Predictions of a model fitted to DFT for materials that may not exist

- cubic V3Sb(110) deposited on trigonal SiO2(01-11): ML-r²SCAN+rVV10 minimum interfacial distance 1.93 angstrom
- tetragonal TiGa3(101) deposited on cubic RuSi(110): ML-r²SCAN+rVV10 minimum interfacial distance 2.37 angstrom
- Fm-3m YP(100) on P63/mmc Ru2B3(10-12): ML-r²SCAN+rVV10 minimum interfacial distance 1.99 angstrom
- cubic InSb(111)A deposited on high-temperature hexagonal BaAl2O4(10-10), fit 2: ML-r²SCAN+rVV10 minimum interfacial distance 2.15 angstrom
- β-BeO2H2(001) deposited on trigonal Te(10-10): ML-r²SCAN+rVV10 minimum interfacial distance 2.65 angstrom
- tetragonal CuAl2(211) deposited on orthorhombic HfGeTe4(010): ML-r²SCAN+rVV10 minimum interfacial distance 2.57 angstrom
- skutterudite CoSb3(110) deposited on monoclinic Sr2B2O5(001): ML-r²SCAN+rVV10 minimum interfacial distance 2.00 angstrom
- hexagonal Mg(10-10) deposited on cubic SrMg(110): ML-r²SCAN+rVV10 minimum interfacial distance 2.98 angstrom
- rhombohedral RhF3(01-12) deposited on monoclinic MoTe2(001): ML-r²SCAN+rVV10 minimum interfacial distance 2.55 angstrom
- Pnma Li3PO4(101) on Fddd Sc2Se3(001): ML-r²SCAN+rVV10 minimum interfacial distance 2.06 angstrom
- body-centered cubic W(100) deposited on body-centered cubic W(110): ML-r²SCAN+rVV10 minimum interfacial distance 2.62 angstrom
- Fm-3m ScS(100) on Fm-3m LaSe(100): ML-r²SCAN+rVV10 minimum interfacial distance 2.81 angstrom
- Pm-3m ErMg(111) on R-3 BaSnF6(01-12): ML-r²SCAN+rVV10 minimum interfacial distance 1.98 angstrom
- monoclinic HfZrO4(001) [ferroelectric hafnia (100)] deposited on PdF3(100) [Fm-3m]: ML-r²SCAN+rVV10 minimum interfacial distance 2.01 angstrom
- cubic CaTe(100) deposited on orthorhombic Cd2GeAs4(001): ML-r²SCAN+rVV10 minimum interfacial distance 2.97 angstrom
- WC-type ZrTe(11-20) deposited on rhombohedral Bi4Se3(0001): ML-r²SCAN+rVV10 minimum interfacial distance 2.74 angstrom
- hexagonal Zn(0001) deposited on Mn5Si3-type Ti5Si3(0001): ML-r²SCAN+rVV10 minimum interfacial distance 2.53 angstrom
- rhombohedral AgScO2(11-20) deposited on orthorhombic AlGaN2(010) [wurtzite (10-10)]: ML-r²SCAN+rVV10 minimum interfacial distance 1.93 angstrom
- cubic NiAl(110) deposited on chalcopyrite MgGeP2(001): ML-r²SCAN+rVV10 minimum interfacial distance 2.23 angstrom
- pyrite-type PdAs2(110) deposited on tetragonal SrHBr(001): ML-r²SCAN+rVV10 minimum interfacial distance 2.94 angstrom
- orthorhombic FeP2(010) deposited on orthorhombic perovskite YScO3(001): ML-r²SCAN+rVV10 minimum interfacial distance 1.68 angstrom
- P-4m2 Ga2AsP(100) [zincblende (110)] on Pm-3m RbAu(110): ML-r²SCAN+rVV10 minimum interfacial distance 2.55 angstrom
- cubic SrO(100) deposited on orthorhombic Ca3VN3(001): ML-r²SCAN+rVV10 minimum interfacial distance 2.22 angstrom
- B1 MgO(100) deposited on t-ZrO2(100): ML-r²SCAN+rVV10 minimum interfacial distance 2.08 angstrom